{"formula": "germanium oxide (GeO2)", "sg": "P4_2/mnm, No. 136", "case": "C_O center, under the most favorable growth conditions for the defect", "xc": "ML-r²SCAN with HSE06 band edges", "remark": "further charges may be stable", "defect formation energy with EF halfway between the VBM and CBM [eV]": 4.84}